Machine-learning estimates, not calculations

With ML-estimated HSE06, we obtain for the Ba_Hf-C_i complex in monoclinic HfO2 [P21/c] (remark: shallow levels aren't counted) a -2/-3 charge-state transition energy above the VBM of 4.2 eV.
With ML-HSE06, we obtain for Bi on C's site next to Zn on Si's site in 4H-SiC (remark: shallow levels aren't counted) a position of the +2/+1 level above the VBM of 0.1 eV.
With surrogate HSE06, we obtain for S at a site normally held by N in the first coordination shell of one Mn atom in place of a host Ga atom in wurtzite GaN (remark: shallow levels aren't counted) a (+1/0) level measured from the valence band maximum of 1.22 eV.
Calculations on C occupying one N site and Mg at a site normally held by B side by side in h-BN with surrogate HSE06 (remark: shallow levels aren't counted) yield a +2/+1 level relative to the VBM of 0.45 eV.